These calculated values have been blurred a little, so none is exact.

The approximate r2SCAN+rVV10 with HSE06 band edges functional places the valence band offset Ev(CaAgP) − Ev(SrZnO2) for P-62m CaAgP(10-10) on Pnma SrZnO2(101) at 2.6 eV.
Evaluating the metastable (-3/-4) thermodynamic transition level below the conduction band edge for a nearest-neighbor P_Si–Ti_Hf pair in hafnon (hafnium(IV) silicate) with approximate hybrid DFT (HSE06) gives about 0.15 eV.
For a nearest-neighbor Be_Ga–Ca_Ga pair in alpha-gallium mononitride (remark: the host may rearrange around Be_Ga–Ca_Ga(+1)), the (+1/0) thermodynamic transition level below the conduction band edge expected from approximate hybrid DFT (HSE06) is 2.71 eV.
If approximate HSE06 with spin–orbit coupling is used for AlP0.625Sb0.375/In0.625Ga0.375P on GaAs(001), the resulting valence band offset Ev(AlP0.625Sb0.375) − Ev(In0.625Ga0.375P) is 0.5 eV.
Estimated valence band offset Ev(TiO2) − Ev(YPtSb) for P42/mnm TiO2(110) on F-43m YPtSb(110) (approximate r2SCAN+rVV10 with HSE06 band edges): about -2.8 eV.
For the segregation energy per defect for a Σ17(410) boundary in Cu with C both inserted in cavity 2 and substituted for the large-volume Cu atom, the approximate LDA (VASP, on a learned potential's structure, mesh ang: 32) value is about -1.4 eV.
Based on approximate r2SCAN+rVV10 with HSE06 band edges, the Schottky barrier to the conduction band for Pm-3m BaNbO3 (110)/Pnma SrY2O4 (001) (remark: this method failed a lab check: a barrier's change between two metals on one substrate) is estimated at 1.31 eV.
